Estimated by a model fitted to DFT

When the Ti_Si substitutional defect adjacent to one N atom in place of a host O atom in orthorhombic Si2N2O is calculated with surrogate HSE06, the energy lowering upon pairing, N_O(-1) + Ti_Si(-1) → N_O–Ti_Si(-2) is -1.1 eV.

We ran estimated HSE06 on In on Zr's site next to Mg on Hf's site in HfZrO4 (Pc) (an ordered alloy) (remark: shallow levels aren't counted) and found that its ε(0/-1) above the valence band maximum is 1.01 eV.

When Ga on Al's site next to interstitial vanadium (V, which isn't a vacancy) in α-Al2O3 (R-3c) is calculated with ML-estimated hybrid DFT (HSE06), the association energy for neutral defects (energy released on pairing) is 0.76 eV.

We ran ML-HSE06 on the nearest-neighbour configuration of one Y atom in place of a host Ga atom and Co at an interstitial site in wurtzite GaN and found that its binding energy associated with Y_Ga(0) + Co_i(+3) → Y_Ga–Co_i(+3) is 0.22 eV.

We ran ML-HSE06 on mobile interstitial Si with charge +2 in zinc-blende ZnS and found that its migration enthalpy is 1.16 eV.

We ran ML-predicted HSE06 on the first-neighbour pair formed by N at an interstitial site and substitutional Al on the Si site in 4H-SiC (P63mc) (remark: shallow levels aren't counted) and found that its ε(0/-1) measured down from the conduction band edge is 1.43 eV.

When Al at a Si site paired with substitutional O on the N sublattice in β-Si3N4 is calculated with ML-predicted HSE06, the pair binding energy at total charge -2 is -0.38 eV.

We ran estimated HSE06 on C on O's site next to Ca on Mg's site in MgO (Fm-3m) and found that its neutral-state association energy is 0.1 eV.

We ran ML-estimated HSE06 on a complex of Ba in place of one Zn atom and Ti substituting for Ga in InGaZnO4 (P2/m) (an ordered alloy) and found that its neutral-state association energy is 0.17 eV.

When As on O's site next to interstitial F in beta-Ga2O3 (C2/m) is calculated with ML-predicted HSE06, the fixed-charge binding energy for As_O(+4) + F_i(0) → As_O–F_i(+4) is 2.58 eV.

We ran surrogate HSE06 on Pd interstitial in charge state 0 in HfO2 (monoclinic) and found that its rate-limiting migration barrier is 2.35 eV.

When a complex of Mg in place of one W atom and a Cu atom at an interstitial site in bulk 2H-WS2 is calculated with surrogate HSE06 (remark: shallow levels aren't counted), the transition level for 0/-1 relative to the VBM is 0.18 eV.

We ran ML-estimated HSE06 on Sc on Ga's site next to a vacancy of Ga in zinc-blende GaAs (F-43m) (remark: shallow levels aren't counted) and found that its transition level above valence band (0/-1) is 0.22 eV.

We ran ML-predicted r2SCAN on the +3 state of the interstitial W atom in In2O3 (Ia-3) (bixbyite) and found that its hopping barrier for long-range diffusion is 1.77 eV.

We ran ML-estimated HSE06 on a complex of P on the Ge site and a Cu_i interstitial in α-Ge and found that its binding energy (positive if they attract) (P_Ge(+1) + Cu_i(+1) + 2 e⁻ → P_Ge–Cu_i(0)) is 0.12 eV.

We ran ML-estimated HSE06 on a complex of a F_i interstitial and a Fe_i interstitial in wurtzite BeO and found that its association energy for F_i(-1) + Fe_i(-2) → F_i–Fe_i(-3) is -0.02 eV.